Surrogate-model predictions

ML-estimated r2SCAN+rVV10 run on Pm-3m YMg(100) on P-1 HfZrO4(001) [baddeleyite (001)] (remark: this method failed a lab check: work of separation) finished: work of separation = 3.11 J m-2
ML-estimated r2SCAN+rVV10 run on ScB2 (10-11) deposited on CoAl (110) finished: work of separation = 3.71 J m-2
ML-estimated r2SCAN+rVV10 run on Pa (110) deposited on AuSn4 (010) finished: work of separation = 2.3 J m-2
ML-estimated r2SCAN+rVV10 run on HfB2 (10-11) deposited on TiRu (110) finished: work of separation = 5 J m-2